amorphous SiO2/HfO2 with a mixed-oxide dipole layer (50% Dy, 50% V) was studied in ML-r2SCAN (remark: a learned potential made the glass; this method failed a lab check; the HfO2 is largely crystalline), where its V_th shift equals -0.22 V.
a Tb4Sc6Se5S10(001) slab (space group P-1, triclinic) was studied in ML-r2SCAN+rVV10 (remark: 4f levels left out), where its IP equals 6.2 eV.